ML-r2SCAN+rVV10 gives MgAu2S2 (space group I41/amd, tetragonal) a hole mass of 0.6 m_e. ML-r2SCAN+rVV10 gives amorphous Al0.51Hf0.49O0.698N0.698 (remark: a learned potential made the glass) a formation energy of -2.4 eV/atom. ML-r²SCAN predicts that Nb3Pt on Ge(110) has an interface energy of 0.7 J/m². ML-r²SCAN predicts that GdBiP5O14(AsO4) (space group C2, monoclinic) has a shear modulus of 32 GPa. ML-r²SCAN predicts that the (201) face of PdSe (space group P42/m, tetragonal) has a work function of 5.3 eV. ML-r²SCAN gives Zn and Pt on each other's sites in La9Zn2In3Pt (space group P-62m) (charge: 0) an energy to exchange two nearby atoms of 0.2 eV. ML-r²SCAN gives K2IrC2 (space group R3m) (remark: without LO-TO splitting) a highest zone-center phonon of 1760 cm⁻¹. ML-r²SCAN gives the (001) face of S2Be2Au (space group I4/mmm, tetragonal) an adsorption energy of Cl by r2SCAN of -0.6 eV. ML-r2SCAN+rVV10 predicts that Fm-3m YH2(111) on Pm-3m HfRu(110) (remark: this method failed a lab check) has a work of separation of 2.5 J/m². ML-r²SCAN predicts that the (100) face of Hf6FeAl (space group I4/mmm, tetragonal) has a work function of 4.0 eV. ML-r²SCAN predicts that Zr3CuPt2InSi2 (space group Amm2, orthorhombic) has a bulk modulus of 162 GPa. ML-r2SCAN with HSE06's shift predicts that amorphous Ge32In29Se39 (remark: a learned potential made the glass; this method failed a lab check) has an estimated Tauc gap of 0.4 eV.